Estimated by a model fitted to DFT

Crystal, Functional, Remark, Work of separation [J/m²]
NiO(100) covered by Th(110), surrogate r2SCAN+rVV10, this method failed a lab check: work of separation, 1.12
AgMg(110) on MoSi2(110) (molybdenum disilicide structure), surrogate r2SCAN+rVV10, "this method has passed no lab check, and failed one on pairs that react", 2.2
PbZrO₃(001) covered by ThRh₃(100), surrogate r2SCAN+rVV10, this method failed a lab check: work of separation, 2.46
SiC(110) [F-43m] covered by LaOS(201), surrogate r2SCAN+rVV10, -, 1.7
TaN(10-11) [P-62m] covered by Ag(111), surrogate r2SCAN+rVV10, -, 1.93
DyNiSb(110) covered by ZnGeP₂(110), surrogate r2SCAN+rVV10, -, 1.67
cubic CuI(110) covered by Cr₂AlC(0001), surrogate r2SCAN+rVV10, this method failed a lab check: work of separation, 1.68
cubic LaAlO₃(110) covered by TmTl(110), surrogate r2SCAN+rVV10, this method failed a lab check: work of separation, 2.12
NaYS₂(10-14) covered by tetragonal YSi₂(001), surrogate r2SCAN+rVV10, this method failed a lab check: work of separation, 0.77
Fm-3m ThN(100) on Cmcm ZrGe2(010), surrogate r2SCAN+rVV10, -, 3.24
AlGa₃N₄(010) [wurtzite (11-20)] covered by YTaO₄(001), surrogate r2SCAN+rVV10, -, 2.41
P-6m2 MoC(10-10) on Cmce Ba2PdF6(100), surrogate r2SCAN+rVV10, this method failed a lab check: work of separation, 0.86
Ca(001) on MoO2(010) (tugarinovite structure), surrogate r2SCAN+rVV10, "this method has passed no lab check, and failed one on pairs that react", 2.63
RuTe₂(100) covered by HfRu(100), surrogate r2SCAN+rVV10, this method failed a lab check: work of separation, 2.89
Li(110)/TiSi-terminated Ti₅Si₃(0001), surrogate r2SCAN+rVV10, "this method has passed no lab check, and failed one on pairs that react", 1.79
Cu(111) covered by NdHg(111), surrogate r2SCAN+rVV10, -, 2.17
CaI₂(0001) covered by HfIr₃(100), surrogate r2SCAN+rVV10, this method failed a lab check: work of separation, 0.53
Hf₅Si₃(0001) covered by Ni₃Sn₄(100), surrogate r2SCAN+rVV10, -, 3.97
Pbam Ru5Si3(100) on Pnma BaBr2(001), surrogate r2SCAN+rVV10, this method failed a lab check: work of separation, 0.8
ScTaO₄(110) covered by Xe(110), surrogate r2SCAN+rVV10, -, 0.19
Fm-3m Rh2P(100) on Pm-3m BaMoO3(100), surrogate r2SCAN+rVV10, -, 3.7
Cs₂PbCl₆(100) covered by ZrGe₂(010), surrogate r2SCAN+rVV10, this method failed a lab check: work of separation, 0.32
Ti₂AlN(10-10) covered by Ni₃S₂(10-11), surrogate r2SCAN+rVV10, -, 1.71
Co₂MnAl(111) covered by NiTe₂(0001), surrogate r2SCAN+rVV10, -, 2.84